A fitted model's guesses for real and hypothetical materials.

Crystal  Space group  Functional  Mean phonon frequency [cm-1]
NaCd2AlO4  I-42m  ML-r²SCAN  330
Ra4AgSb3O12  Im-3m  ML-r²SCAN  266